ML estimates for materials that may not exist (not calculations)

* orthorhombic Ca3Zr2O7 [Cmc21, #36], (100) slab: ML-r²SCAN+rVV10 ionisation energy 4.86 eV
* monoclinic Th3SnTe6Se [P21, #4], (110) slab: ML-DFT-r2SCAN ionisation energy 5.08 eV
* tetragonal Ac2O2Te [I4/mmm, #139], (001) slab: ML-DFT-r2SCAN ionisation energy 5.92 eV
* rhombohedral SrGa2Sb2O7 [R32, #155], (0001) slab: ML-DFT-r2SCAN ionisation energy 4.93 eV
* monoclinic Ag3Au3Mg10P12 [Pc, #7], (111) slab: ML-DFT-r2SCAN ionisation energy 4.44 eV
* orthorhombic Ga2SiN3 [Pmn21, #31], (110) slab: ML-DFT-r2SCAN ionisation energy 5.56 eV
* orthorhombic LiGaSiSe4 [I222, #23], (112) slab: ML-DFT-r2SCAN ionisation energy 6.00 eV
* orthorhombic Bi12In19ReO48 [Cmce, #64], (110) slab: ML-DFT-r2SCAN ionisation energy 4.00 eV
* Y5Ge4Se14 [P1], (13-1) surface: ML-r²SCAN+rVV10 ionisation energy 5.40 eV
* monoclinic ScMoO4 [C2/m, #12], (20-1) slab: ML-r²SCAN+U+rVV10 ionisation energy 5.91 eV
* LiSr2CuAs2 [P-6m2], (11-24) surface: ML-r²SCAN+rVV10 ionisation energy 3.32 eV
* monoclinic LuNbO4 [C2/m, #12], (001) slab: ML-r²SCAN+U ionisation energy 7.08 eV
* monoclinic Ca7MgZn16Sb16 [C2/m, #12], (001) slab: ML-DFT-r2SCAN ionisation energy 4.48 eV
* Lu2O3 [Pnma], (001) surface: ML-r²SCAN+rVV10 ionisation energy 6.17 eV
* monoclinic Zn4AsS2Br [Pc, #7], (010) slab: ML-DFT-r2SCAN ionisation energy 5.86 eV
* monoclinic C44H32O2P2 [C2, #5], (11-1) slab: ML-r²SCAN+rVV10 ionisation energy 5.29 eV
* Pd2SiSe4 [I4/m], (100) surface: ML-DFT-r2SCAN ionisation energy 5.76 eV
* monoclinic Li2Pb3ThTe6 [C2/m, #12], (001) slab: ML-r²SCAN+rVV10 ionisation energy 4.61 eV
* monoclinic RbAg3Pt8S12 [Pc, #7], (001) slab: ML-r²SCAN+rVV10 ionisation energy 4.04 eV
* Tl6WO12 [R-3], (0001) surface: ML-r²SCAN+rVV10 ionisation energy 7.13 eV
* hexagonal CaZnOSe [P63mc, #186], (11-20) slab: ML-DFT-r2SCAN ionisation energy 5.26 eV
* tetragonal AgZn2AlS4 [I-42m, #121], (001) slab: ML-DFT-r2SCAN ionisation energy 5.95 eV
* monoclinic CuTeSeI [P21/c, #14], (001) slab: ML-r²SCAN+rVV10 ionisation energy 5.43 eV
* rhombohedral YAgO2 [R-3m, #166], (01-12) slab: ML-DFT-r2SCAN ionisation energy 5.22 eV
* tetragonal Pr2YB3O9 [I-42m, #121], (001) slab: ML-DFT-r2SCAN (remark: 4f levels left out) ionisation energy 5.98 eV
* triclinic Li3MgTaO5 [P-1, #2], (11-1) slab: ML-DFT-PBEsol ionisation energy 5.75 eV
* Zr2PtS6 [Pnnm], (010) surface: ML-DFT-r2SCAN ionisation energy 6.44 eV
* AgZn2F5 [Cmcm], (130) surface: ML-DFT-r2SCAN ionisation energy 6.52 eV
* Li4Sr3Ge2N6 [C2/m], (20-1) surface: ML-r²SCAN+rVV10 ionisation energy 3.03 eV
* monoclinic As3Al8IrO18 [P21/m, #11], (100) slab: ML-DFT-r2SCAN ionisation energy 5.30 eV
* rhombohedral GaBO3 [R-3c, #167], (10-14) slab: ML-r²SCAN+rVV10 ionisation energy 7.81 eV
* rhombohedral LaInO2 [R-3m, #166], (0001) slab: ML-DFT-r2SCAN ionisation energy 4.89 eV